Learned estimates of DFT results for possibly hypothetical materials (not simulated directly).

rhombohedral NiMnTi2O6 [R3]
functional: ML-r²SCAN+U
electron effective mass m*: 8.2 m0

cubic Sc8Os5Cu3 [Pm-3m], neutral Vac_Os, under osmium-rich conditions
functional: ML-r²SCAN
formation energy: 0.82 eV

β-AlGaO3/β-In0.25Al0.75GaO3 interface, (−201) orientation, at the in-plane lattice constant of β-Al0.75In0.5Ga0.75O3
functional: an ML model of a dielectric-dependent hybrid with spin–orbit coupling
remark: this method failed a lab check
conduction band step from β-AlGaO3 to β-Al0.75In0.25GaO3: -0.23 eV

orthorhombic Er2GeSi2 [Immm], (100) slab
functional: ML-r²SCAN
surface energy γ: 1.06 J m-2